A fitted model's guesses for known or invented materials (not first-principles results)

With ML-r2SCAN shifted to the HSE06 gap, we obtain for Cs6Mo2S4O23 in P-6m2 an E_onset (direct absorption, α = 1/μm) of 4.04 eV.
With ML-r2SCAN shifted to the HSE06 gap, we obtain for Sm₂Be₂SiO₇ in P4̄2₁m an E_onset (direct absorption, α = 1/μm) of 6.98 eV.
Calculations on thallium tetracyanoborate (TlBC₄N₄) in I4₁/a with ML-r2SCAN shifted to the HSE06 gap yield an E_onset (direct absorption, α = 1/μm) of 6.46 eV.
With ML-r2SCAN shifted to the HSE06 gap, we obtain for Bi₃HfTaO₉ in P2₁ an E_onset (direct absorption, α = 1/μm) of 4.53 eV.
Calculations on C2H5N2I in P31 with ML-r2SCAN+rVV10 shifted to the HSE06 gap yield an E_onset (direct absorption, α = 1/μm) of 4.83 eV.
Calculations on CoGaTeO₆ in C2/c with ML-r2SCAN+U shifted to the HSE06 gap yield an E_onset (direct absorption, α = 1/μm) of 2.39 eV.
Calculations on TiV₂O₇ in C2/c with ML-r2SCAN shifted to the HSE06 gap yield an E_onset (direct absorption, α = 1/μm) of 3.66 eV.
With ML-r2SCAN+rVV10 shifted to the HSE06 gap, we obtain for Mg2Sr3As4 in P21/c an E_onset (direct absorption, α = 1/μm) of 1.52 eV.